Estimated by a model fitted to DFT

{"compound": "P-62m SrAs(10-10) on Fddd InOF(101)", "method": "surrogate r²SCAN+rVV10", "work of separation per unit area [J/m²]": 1.96}
{"compound": "PdAs₂(111) [Pa3̄] on TiSi₂(001) [Fddd]", "method": "surrogate r²SCAN+rVV10", "work of separation per unit area [J/m²]": 2.73}